Surrogate-model predictions

Task: estimate the ML-predicted HSE result for Vac_Hf-mediated Be_Hf diffusion in monoclinic hafnia (P21/c) (net charge -6).
Answer: migration barrier 1.95 eV

Q: What does surrogate HSE give for the complex formed by an interstitial Ni atom and an interstitial vanadium atom in baddeleyite (zirconium dioxide) (remark: shallow levels aren't counted)?
A: The trap level E_t − E_v (+3/+2) is 2.81 eV.

Q: What does ML-estimated HSE give for the (Be_Si–Pt_C) defect complex in 4H-silicon carbide (remark: shallow levels aren't counted)?
A: The trap level E_t − E_v (+3/+2) is 0.14 eV.